Crystal, Symmetry, Case, Functional, Remark, Result
MgTaPd14, P4/mmm, -, ML-r2SCAN, -, interband contribution to ε2 at 0.5 eV 93
Ba4PuUPa2S12, P1, -, ML-r²SCAN+rVV10, -, μ_0M_s 0.19 T
Ba3Ir2Zn9, Immm, -, ML-r2SCAN, -, smallest principal value of unscreened ħω_p 2.3 eV
NiIn3Se6, R-3, -, ML-r2SCAN, -, elastic tensor component C13 37 GPa
Ra4BiN2, I41/amd, -, ML-r²SCAN+rVV10, -, ρλ 49 ×10⁻¹⁶ Ω m²
KVOF4, P-1, -, ML-r²SCAN shifted to the HSE06 gap, -, optical birefringence at 589 nm 0.13
K2Ta4O11, P-1, -, ML-r2SCAN, -, largest ωLO among the polar modes 940 cm⁻¹
Pt4CuAu3, Cmcm, -, ML-r²SCAN+rVV10, -, density 19 g/cm³
ordered MgSe0.8S0.2, Immm, "Br_Se, at the chemical potential limit most favorable to the defect", ML-r²SCAN with HSE06 band edges, further charges may be stable, formation energy in the +1 charge state with the Fermi level at the valence band maximum -2.0 eV
KNpF6, R-3m, -, ML-r²SCAN+U+rVV10, -, lateral contraction ratio ν 0.31
Sr3AgPtO6, R-3c, -, ML-r2SCAN, -, interband contribution to ε2 at 1 eV 1.7
CaCu9In2, R-3m, -, ML-r2SCAN, -, localised surface plasmon Q factor (−ε1/ε2) for 633 nm light 0.9
Tl3PbZrTe4I(110) surface, C2/c, -, ML-r²SCAN+rVV10, -, predicted forbidden gap width at the crystal surface 0.7 eV
La3SbAs2, Immm, -, ML-r²SCAN+rVV10, -, interband contribution to ε2 at 2 eV 8
Sr(BrO3)2, Fdd2, -, ML-r2SCAN, -, total magnetic moment per atom 0.00 μB per atom
cubic NaCl(100)/rhombohedral Al2O3(0001) heterointerface, -, -, ML-r²SCAN+rVV10 with HSE06 band edges, -, conduction-band offset (NaCl minus Al2O3) -1.8 eV